# Properties predicted by machine learning for materials that may not exist (not first-principles results)

In0.75Ga0.25As0.6875P0.3125/In0.4375Ga0.5625As0.75Sb0.25 on GaAs(001) was studied in ML-HSE06 with spin–orbit coupling (remark: this method failed a lab check), where its valence band offset (In0.75Ga0.25As0.6875P0.3125 relative to In0.4375Ga0.5625As0.75Sb0.25) equals -0.45 eV.
Within ML-HSE06 with spin–orbit coupling, In0.3125Ga0.6875Sb/In0.1875Al0.625Ga0.1875As0.25Sb0.75 on GaSb(001) (remark: this method failed a lab check) is found to have a valence band offset (In0.3125Ga0.6875Sb relative to In0.1875Al0.625Ga0.1875As0.25Sb0.75) of 0.49 eV.
the GaAs1−xPx (x = 0.125)–InxGa1−xSb (x = 0.125) heterointerface, strained to GaAs (110) was studied in ML-HSE06 with spin–orbit coupling (remark: this method failed a lab check), where its valence band offset (GaAs0.875P0.125 relative to In0.125Ga0.875Sb) equals -1.28 eV.
Within ML-HSE06 with spin–orbit coupling, the AlSb–AlAs1−xSbx (x = 0.8125) heterointerface, strained to InP (110) (remark: this method failed a lab check) is found to have a valence band offset (AlSb relative to AlAs0.1875Sb0.8125) of 0.17 eV.
the GaSb–Hg0.3125Cd0.6875S0.3125Se0.6875 heterointerface, strained to InAs (110) was studied in ML-HSE06 with spin–orbit coupling (remark: this method failed a lab check), where its valence band offset (GaSb relative to Hg0.3125Cd0.6875S0.3125Se0.6875) equals 1.30 eV.
the InxAl1−xAs (x = 0.1875)–Al0.125Ga0.875As0.875P0.125 heterointerface, strained to In0.8125Ga0.1875P (110) was studied in ML-HSE06 with spin–orbit coupling (remark: this method failed a lab check), where its valence band offset (In0.1875Al0.8125As relative to Al0.125Ga0.875As0.875P0.125) equals -0.40 eV.
Within ML-HSE06 with spin–orbit coupling, the MgS0.4375Se0.4375Te0.125–MgS1−xSex (x = 0.8125) heterointerface, strained to Zn0.625Cd0.375Se (001) (remark: this method failed a lab check) is found to have a valence band offset (MgS0.4375Se0.4375Te0.125 relative to MgS0.1875Se0.8125) of 0.47 eV.
the AlAs1−xSbx (x = 0.125)–InxAl1−xP (x = 0.5625) heterointerface, strained to AlAs0.25P0.75 (001) was studied in ML-HSE06 with spin–orbit coupling (remark: this method failed a lab check), where its valence band offset (AlAs0.875Sb0.125 relative to In0.5625Al0.4375P) equals 0.48 eV.
Within ML-HSE06 with spin–orbit coupling, Al0.875Ga0.125As0.875Sb0.125/In0.625Al0.3125Ga0.0625P on GaAs(001) (remark: this method failed a lab check) is found to have a valence band offset (Al0.875Ga0.125As0.875Sb0.125 relative to In0.625Al0.3125Ga0.0625P) of 0.40 eV.
the InAs–InSb heterointerface, strained to GaAs (001) was studied in ML-HSE06 with spin–orbit coupling (remark: this method failed a lab check), where its valence band offset (InAs relative to InSb) equals -1.07 eV.
Within ML-HSE06 with spin–orbit coupling, the AlAs1−xSbx (x = 0.375)–In0.25Al0.3125Ga0.4375As heterointerface, strained to InP (110) (remark: this method failed a lab check) is found to have a valence band offset (AlAs0.625Sb0.375 relative to In0.25Al0.3125Ga0.4375As) of 0.01 eV.
the In0.625Al0.1875Ga0.1875P–In0.125Ga0.875As0.625P0.375 heterointerface, strained to InP (001) was studied in ML-HSE06 with spin–orbit coupling (remark: this method failed a lab check), where its valence band offset (In0.625Al0.1875Ga0.1875P relative to In0.125Ga0.875As0.625P0.375) equals -0.47 eV.
the AlxGa1−xAs (x = 0.3125)–Al0.1875Ga0.8125As0.375P0.625 heterointerface, strained to GaP (001) was studied in ML-HSE06 with spin–orbit coupling (remark: this method failed a lab check), where its valence band offset (Al0.3125Ga0.6875As relative to Al0.1875Ga0.8125As0.375P0.625) equals 0.34 eV.
Within ML-HSE06 with spin–orbit coupling, the ZnTe–InxAl1−xAs (x = 0.875) heterointerface, strained to GaSb (110) (remark: this method failed a lab check) is found to have a valence band offset (ZnTe relative to In0.875Al0.125As) of -0.09 eV.
the MgSe–CdS1−xTex (x = 0.25) heterointerface, strained to GaAs (001) was studied in ML-HSE06 with spin–orbit coupling (remark: this method failed a lab check), where its valence band offset (MgSe relative to CdS0.75Te0.25) equals -1.05 eV.
Within ML-HSE06 with spin–orbit coupling, the Si1−xGex (x = 0.71875)–AlxGa1−xAs (x = 0.625) heterointerface, strained to GaAs (110) (remark: this method failed a lab check) is found to have a valence band offset (Si0.28125Ge0.71875 relative to Al0.625Ga0.375As) of 0.79 eV.